Estimates for ideal, clean interfaces

film of Ni₃Si(110) on In(101)
functional: ML-estimated r²SCAN+rVV10
ideal work of separation: 3.14 J/m^2

film of HfB₂(101̄1) on NbRh₃(110)
functional: ML-estimated r²SCAN+rVV10
ideal work of separation: 4.51 J/m^2

TiAl(101) coating on fluorite-type BaF₂(111)
functional: ML-estimated r²SCAN+rVV10
remark: this method failed a lab check: a work of adhesion's change between two substrates
ideal work of separation: 0.65 J/m^2

Fd-3m LuIr2(100) on P4/mbm YB4(001)
functional: ML-estimated r²SCAN+rVV10
ideal work of separation: 4.54 J/m^2